Q: What does ML-r2SCAN+rVV10 shifted to the HSE06 gap give for GeThTe3 (#63)?
A: The refractive index for 589 nm light polarised parallel to the c-axis is 4.8.

Q: What does ML-DFT-r2SCAN give for Ni2Pd3Cu (P4/mmm)?
A: The mean atomic volume is 13 Å3/atom.